# Predictions of a model fitted to DFT for known or invented materials (not calculations)

With ML-r2SCAN+rVV10, we obtain for a neutral Au-site vacancy in LiAuGa2Te4 (#121) (gold-rich environment) a formation energy of 0.25 eV.
Calculations on a neutral O-site vacancy in Ag4(SO4)Mo (#198) (oxygen-rich environment) with ML-r²SCAN yield a formation energy of 2.99 eV.